Estimates, from a fitted model

Columns: ML-estimated enthalpy of formation from the elements [eV/atom]; ML-estimated Debye temperature Θ_D [kelvin]; ML-estimated bulk modulus K [GPa]; ML-estimated thermal conductivity [W/mK]
FeBrO -1.25 234 33 6.9
MoC -0.19 756 350 130
K₃NdO₃ -2.27 295 47 1.74
Fe₂MnSn -0.03 321 110 6.9
B₄Rh₄Ce -0.61 451 220 15.4
Sm3Si2S3Br11 -1.70 162 22 0.60
BeSb -0.03 361 71 14.8
Y3MoF15 -3.70 352 53 1.99
LiHCl₂ -1.39 277 17 1.75
Sc₅Bi₃ -0.76 242 70 2.11
monoclinic Ta₁₂Se₂₉ (C2/m) -0.77 177 39 2.45
caesium tellurate -1.65 172 23 1.21
orthorhombic AuGe (Imma) 0.00 180 100 35.4
Ta₃Bi -0.01 228 160 5.5
Zr₂Hg -0.24 255 100 20.3
rhombohedral BaB₆Rh₁₂ (R3̄m) -0.38 381 210 15.2
La₃Ga₁₁ -0.55 303 74 24.0
AgGa₅Te₈ -0.42 196 35 1.54
ytterbium difluoride -4.04 324 80 2.72
rubidium hexafluorotitanate(IV) -3.44 251 24 1.65
Li₂FeSnSe₄ -0.79 222 36 2.31
Pt₃S -0.12 196 170 11.4
Cs₃AlI₆ -1.49 94.9 10 0.351
Hg0.2Cd0.8Cl2 -1.22 159 23 0.95